crystal; space group; theory; effective hole mass [m_e]
Ag₂MgSn₂Cl₈; C2; ML-r²SCAN+rVV10; 1.93
Ag₅H₄Cl; Immm; ML-r²SCAN+rVV10; 0.60
K2MgAl2Fe2H14; P312; ML-r2SCAN; 19.6
Fr₂KLaBr₆; P2₁/c; ML-r²SCAN+rVV10; 9.5
Cr14H11Cl3N4O2; P-1; ML-r²SCAN+rVV10; 14.1
K₂OsO₂Br₄; I4/mmm; ML-r²SCAN+rVV10; 1.71
Rb₂PuHg₂Cl₅O₃; C2/m; ML-r²SCAN+rVV10; 5.3
Na₄Bi₂O₅; Cm; ML-r²SCAN+rVV10; 2.57
SrH(OH); P4/nmm; ML-r2SCAN; 1.16
Cs6Rb2SrCa3Be4H24; P-1; ML-r2SCAN; 3.6
LiTm2PS2; P-3m1; ML-r2SCAN; 0.60
C14H18N2O5Ca; C2/c; ML-r²SCAN+rVV10; 8.8
Ca₄Nb₂O₉; P1̄; ML-r2SCAN; 9.1
NaLa₂AgS₄; Cmcm; ML-r²SCAN+rVV10; 1.49
Sc₆Ag₇P₃O₂₀; P2₁2₁2₁; ML-r2SCAN; 8.9
LiCs₂AsS₄; P2₁; ML-r2SCAN; 3.04